Estimates for ideal, clean interfaces

formula; theory; ideal work of separation (W_sep) [J m⁻²]
P63/mmc AuSn(0001) on Cmcm ZrSi2(021); ML-estimated r2SCAN+rVV10; 2.21